Surrogate-model predictions for possibly hypothetical materials

- Mg2Ti2CrRh15 in P-1, no. 2: ML-r²SCAN highest plasma frequency 3.76 eV
- K4InBi in C2/c, no. 15: ML-r²SCAN highest plasma frequency 1.71 eV
- Ca6Ga3Pt3Au10 in I4/mmm, no. 139: ML-r²SCAN highest plasma frequency 4.45 eV
- HgNd6Te4 in P-1: ML-r2SCAN+rVV10 highest plasma frequency 2.55 eV
- TiFe2Pt3 in Pmmm, no. 47: ML-r²SCAN highest plasma frequency 5.44 eV
- Sc3SiZn2Al3 in P-62m, no. 189: ML-r²SCAN highest plasma frequency 3.44 eV
- Ca6Hf3Sc3V2 in P4mm: ML-r²SCAN highest plasma frequency 2.25 eV
- CaCoIrNi2 in P1, no. 1: ML-r²SCAN highest plasma frequency 3.01 eV